Surrogate-model predictions for known or invented materials (not simulated directly).

Si0.5Ta0.33Y0.17O1.27N0.54 glass | ML-r²SCAN (remark: a learned potential made the glass) | formation energy -2.44 eV/atom